Machine-learning estimates for materials that may not exist (not simulated directly).

[ML-r²SCAN] amorphous Sn₀.₇₇Ge₀.₁₂In₀.₁₁Ox (remark: a learned potential made the glass): static dielectric constant = 14.3
[ML-r²SCAN] amorphous W42Al34La24 oxynitride with 50% N (remark: a learned potential made the glass): static dielectric constant = 17.5